compound, symmetry, case, method, remark, result
TiOS, P213, -, ML-DFT (r2SCAN), -, K0 153 GPa
Mg3V2O8, Cmce, O_V, ML-r2SCAN+rVV10 with HSE06 band edges, further charges may be stable, acceptor level (0/-) above Ev 3.23 eV